Estimates from a network trained on simulations for real and hypothetical materials.

ML-r2SCAN meta-GGA gives Zr3BeB5 in Cmcm a room-temperature resistivity of 10.8 uOhm cm.
ML-r²SCAN+rVV10 gives P42/mnm SnO2(100) on C2/m Ga4GeO8(20-1) (remark: this method failed a lab check) an ideal work of separation of 1.05 J m⁻².